According to ML-r²SCAN, CaSn2O4 (Pmna, #53) has a bulk modulus of 61 GPa.
According to ML-r²SCAN+U, Sr2FeMo3O12 (P-1, #2) has a bulk modulus of 57 GPa.
According to ML-r²SCAN, LaRh6GeP3 (P-6m2, #187) has a bulk modulus of 205 GPa.
At the ML-r²SCAN level, Nb5Ga (Cmmm, #65) shows a bulk modulus of 172 GPa.
According to ML-r²SCAN+rVV10, K4Ti6Si7Ge7Pd18 (P4/mmm, #123) has a bulk modulus of 60 GPa.
At the ML-r²SCAN+rVV10 level, H22C22N4O9 (P-1, #2) shows a bulk modulus of 15.5 GPa.
At the ML-GGA-PBEsol level, Ca3LaScZn13Cu3 (P4mm, #99) shows a bulk modulus of 71 GPa.
At the ML-r²SCAN level, MgNb5B2 (I4/mcm) shows a bulk modulus of 167 GPa.